Read every value below as a machine-learned estimate of what the stated method would give, not as a calculation or measurement. Some random noise has been added.

[ML-estimated HSE06] The sequential binding energy (energy with which the preformed neutral cluster holds one further neutral interstitial) for an interstitial Nb atom held at a vacancy whose nearest neighbours include four Bi in silicon is 0.66 eV.
Going by ML-estimated HSE06, the stepwise interstitial binding energy for an extra S atom between lattice sites held at a monovacancy with four B substituted in its first shell in silicon (remark: all defects neutral) should be about 5.3 eV.
Within the ML-estimated HSE06 approximation, the trap binding energy (last interstitial only, all species neutral, positive if trapped) for the defect in Ge made by adding Pt at an interstitial site to the vacancy-centred Be4V cluster takes the value about 3.4 eV.
For Co on the Ge sublattice and Zn substituting for Ge on neighbouring sites in germanium, the defect binding energy (pair and separate parts all uncharged, positive means bound) at the ML-estimated HSE06 level of theory is -0.1 eV.
Based on ML-estimated HSE06, the pair stabilization energy (energy saved by combining two neutral defects into a neutral complex) for the Na_i defect next to substitutional Mo in Si (Fd-3m) is estimated at 1.2 eV.
Using ML-estimated HSE06, we find that the complex binding energy (sum of the two neutral formation energies minus that of the neutral pair) for a vacant lattice site directly beside Pd at a site normally held by Si in Si is 2.75 eV.
When the nearest-neighbour pair of the Mn_i defect and the F-on-Ge substitution in SiGe (F-43m) is treated with ML-estimated HSE06, the binding energy (energy released when two neutral defects form a neutral pair) is 2.38 eV.
In the case of interstitial Ru and an interstitial Zr atom in adjacent positions in the germanium lattice (remark: all defects neutral), the pair binding energy from ML-estimated HSE06 is 1.55 eV.
For the neutral binding energy (referenced to the two isolated neutral defects, positive if pairing is favoured) for W substituting for Ge directly beside Pd substituting for Ge in SiGe (F-43m), the ML-estimated HSE06 value is about 0.37 eV.
Within ML-estimated HSE06, the defect-defect binding energy for Si with a single Nb interstitial sitting right next to Cr at an interstitial site (remark: all defects neutral) comes to 0.9 eV.
Estimated total cluster binding energy for a vacancy with two Sb and one N on neighbouring lattice sites in germanium (remark: all defects neutral) (ML-estimated HSE06): about 4.4 eV.
Evaluating the pairwise binding energy for a pair of adjacent defects in germanium comprising a single Sr atom replacing Ge and W at an interstitial site (remark: all defects neutral) with ML-estimated HSE06 gives 2.16 eV.
For a single Te atom replacing Si and Zr on the Si sublattice side by side in silicon, we find the ML-estimated HSE06 pair dissociation energy (energy needed to split the neutral pair into isolated neutral defects) to be about 1.9 eV.
Within the ML-estimated HSE06 approximation, the complex binding energy (sum of the two neutral formation energies minus that of the neutral pair) for a complex of one Zr atom in place of a host Ge atom and the O interstitial at nearest-neighbour separation in SiGe (F-43m) takes the value 1.9 eV.
Checked the ML-estimated HSE06 pair binding energy (energy of the isolated neutral defects minus that of the neutral pair) for the 1NN complex of Ga at a site normally held by Ge with an extra C atom between lattice sites in SiGe, ordered as zinc blende (the real alloy is random) and got about 1.1 eV.
The ML-estimated HSE06 number for the neutral-state binding energy of SiGe, ordered as zinc blende (the real alloy is random) with Li occupying one Si site sitting right next to one Ni atom in place of a host Si atom is about 0.9 eV.
